* Mn [P4132], Fe in dilute solid solution: ML-r2SCAN meta-GGA solution energy relative to the elemental solute -0.06 eV
* PdVS2 [R-3m]: ML-r2SCAN meta-GGA bare plasma frequency ω_pl 2.96 eV
* Mg7Al10 [R-3m]: ML-r2SCAN meta-GGA heat of formation 0.02 eV/atom
* Fe2CoPt(1 1 0) surface [I4/mmm]: ML-r2SCAN meta-GGA surface energy per unit area 2.28 J m⁻²
* Ag5Sn2 [C2/c]: ML-r2SCAN meta-GGA heat of formation 0.07 eV/atom
* Pt3SeO6 [R3]: ML-r2SCAN+U+rVV10 estimated band gap 0.57 eV
* W3Pb(1 0 1) surface [P21/m]: ML-r2SCAN meta-GGA work function Φ 4.34 eV
* Sr3PdAg(1 0 1) surface [P21/c]: ML-r2SCAN meta-GGA surface energy per unit area 0.49 J m⁻²
* MgLa2P [Cmcm]: ML-r2SCAN meta-GGA estimated band gap 0.00 eV
* Zr9TaNb7InC16 [Fd-3m]: ML-r2SCAN meta-GGA modulus of rigidity (G) 175 GPa
* Ba4La6Mg5 [P4/mmm]: ML-DFT (PBEsol) modulus of rigidity (G) 12.7 GPa
* SrPbHfPoO6 [C2/c], (101) surface: ML-r2SCAN meta-GGA IP 5.21 eV
* Ba2SmLuSn2O [I4/mmm]: ML-r2SCAN meta-GGA heat of formation -1.53 eV/atom
* Al–Si–O glass (30.3 at.% Al, 8.1 at.% Si and 61.6 at.% O): ML-r2SCAN meta-GGA (remark: a learned potential made the glass) estimated band gap (tail states included) 4.29 eV
* Si0.49B0.21Te0.3 glass: ML-r2SCAN+rVV10 (remark: a learned potential made the glass) formation energy 0.13 eV/atom
* Al–Si–O–N glass (28.8 at.% Al, 12.9 at.% Si, 36.7 at.% O and 21.6 at.% N): ML-r2SCAN meta-GGA (remark: a learned potential made the glass) estimated band gap (tail states included) 3.25 eV
* crystalline Ta/a-HfSiO4 stack, with 4.5 O/nm² at the interface: ML-r2SCAN meta-GGA (remark: a learned potential made the glass; this method failed a lab check) EWF 4.17 eV
* Ag47SbS24(0 1 3) surface [Amm2], from the bulk band edges: ML-r2SCAN+rVV10 IP 5.59 eV
* MgSiAs2(101) (I-42d)/AlN(10-10) (P63mc) heterojunction: ML-r2SCAN+rVV10 with HSE06 band edges valence band discontinuity ΔE_v (positive if higher in the film) 2.22 eV
* Pm-3m PrCd(110) on P42/mnm SnO2(100), fit 2: ML-r2SCAN+rVV10 (remark: this method failed a lab check) work of separation 2.93 J m⁻²
* Hf3Rh/a-Al2O3 stack: ML-r2SCAN meta-GGA (remark: a learned potential made the glass) unrelaxed W_ad 3.57 J m⁻²
* GeSbTe glass (atomic ratio Ge:Sb:Te = 42:30:28): ML-r2SCAN with HSE06's shift (remark: a learned potential made the glass; this method failed a lab check) estimated Tauc gap 0.27 eV
* amorphous Te62Si22Ti11Al5 oxide: ML-r2SCAN+rVV10 (remark: a learned potential made the glass) Young's modulus 52.9 GPa
* In0.8125Ga0.1875As0.5P0.5/In0.6875Al0.25Ga0.0625As0.9375Sb0.0625 heterostructure (substrate: GaAs0.125Sb0.875(001)): ML-HSE06+SOC (remark: this method failed a lab check) valence band discontinuity ΔE_v (positive if higher in the first layer) -0.07 eV